# Surrogate-model predictions for possibly hypothetical materials (not calculations)

formula, space group, theory, result
In2AlCrO6, "R3, No. 146", ML-r2SCAN+U and HSE06, band center of the strongest IR absorption 461 1/cm
MnSc2MoN2, "Pmma, No. 51", ML-r2SCAN, largest atomic magnetic moment 2.9 μ_B
gittinsite (CaZrSi2O7), -, ML-r2SCAN+U and HSE06, refractive index 1.7
YAgTeO, R-3m, ML-r2SCAN+rVV10 shifted to the HSE06 gap, static refractive index n(0) 2.8